Calculated results with some random noise added

- zinc-blende CdTe, vacancy-mediated Al diffusion on the Cd sublattice, q=-1: approximate r2SCAN migration barrier for 3D percolation 1.75 eV
- wurtzite BeO, interstitial H (H$_{\mathrm{i}}$) diffusion, q=-1: approximate r2SCAN energy barrier for migration within the (0 0 1) plane 1.33 eV
- TiC in Fm-3m, Cr migration by the vacancy mechanism, rock-salt, on Ti's site, paired with a vacancy of Ti: approximate r2SCAN (remark: The search reached its limit of time before it had tried every likely hop, so a lower path is likelier than usual; The C atoms round a vacancy of Ti can bond to each other in many ways, of which a search meets only some) migration barrier for 3D percolation 6.98 eV
- bixbyite Sc$_{2}$O$_{3}$, interstitial Sb (Sb$_{\mathrm{i}}$) diffusion, q=+1: approximate HSE06 migration barrier for 3D percolation 2.82 eV
- rhombohedral YOF, interstitial Sn (Sn$_{\mathrm{i}}$) diffusion, q=0: approximate r2SCAN (remark: The r2SCAN search in the smaller supercell gave a path whose top lies 0.5 eV above this path's highest saddle in that same cell; In r2SCAN another form that isn't compact lies up to 0.6 eV below the one that the barrier counts from; In r2SCAN the search met a form with two or more host atoms on other elements' sites, 2.4 eV under the path's top; The lowest form's or the saddle's largest moves, in the smaller cell and then in HSE06, add up to over 0.8 Å, so HSE06's value is less sure) energy barrier for migration within the (0 0 1) plane 1.09 eV
- tetragonal SrTiO$_{3}$, vacancy-mediated S diffusion on the O sublattice, q=+2: approximate HSE06 migration barrier for 3D percolation 0.82 eV
- hexagonal BN, interstitial Cu (Cu$_{\mathrm{i}}$) diffusion, q=0, unpaired electrons: 1: approximate r2SCAN energy barrier for migration within the (0 0 1) plane 0.1 eV
- ZnSe in F-43m, Sb migration by the interstitial mechanism, zinc-blende, charge +3: approximate r2SCAN migration barrier for 3D percolation 0.63 eV